Surrogate-model predictions

alpha-quartz SiO₂, tin–carbon complex (Sn_Si–Cᵢ) | surrogate HSE06 | pairing energy (isolated defects minus complex) for Sn_Si⁰ + Cᵢ⁺¹ → (Sn_Si-Cᵢ)⁺¹: 0.59 eV